## crystalline Ta3Ru in contact with ZrO2
ML-r²SCAN results
remark: a learned potential made the glass; this method failed a lab check
effective work function of the metal on the dielectric: 3.79 eV

## Zr(0001) [P6_3/mmc]/Al(100) [Fm-3m] interface
ML-r2SCAN+rVV10 results
remark: this method failed a lab check
work of separation (WoS): 3.45 J/m^2

## GdScO3(001) [Pnma]/Ag2BaSnSe4(001) [I222] interface
ML-r2SCAN+rVV10 with HSE06 band edges results
remark: 4f levels left out
valence band offset of GdScO3 with respect to Ag2BaSnSe4: -2.46 eV

## triclinic C24H34Zr2O12 (space group P-1)
ML-HSE results
estimated band gap: 4.22 eV

## Pt3In on β-Ga2O3(100)
ML-r²SCAN results
interfacial energy: 1.51 J/m^2

## melt-quenched amorphous Zn33.9Si6.6Nb3.5O55.9
ML-r2SCAN with HSE06's shift results
remark: a learned potential made the glass; this method failed a lab check
estimated Eg (Tauc): 3.28 eV

## Ba2Co3Ni9As8 (space group Cc)
ML-HSE results
estimated band gap: 0.00 eV

## CH7F5N6O2S (space group P-1)
ML-r2SCAN+rVV10 results
estimated band gap: 4.17 eV

## melt-quenched amorphous Si26.4Sc4.5Y3.8O65.3
ML-HSE results
remark: a learned potential made the glass
estimated E_gap (incl. tail states): 5.86 eV

## SrLaMg2Co9 (space group R3m)
ML-r²SCAN results
estimated band gap: 0.00 eV

## β-(Al0.75In0.25)2O3/β-(Al0.375Ga0.625)2O3 heterostructure, strained to β-Al1.5Ga0.5O3 (001)
an ML model of a dielectric-dependent hybrid+SOC results
remark: this method failed a lab check
valence band offset of β-Al1.5In0.5O3 with respect to β-Al0.75Ga1.25O3: -0.07 eV

## monoclinic VMn2SbO6(001) (space group P2_1/c), from the bulk band edges
ML-r2SCAN+U results
ionization energy: 5.11 eV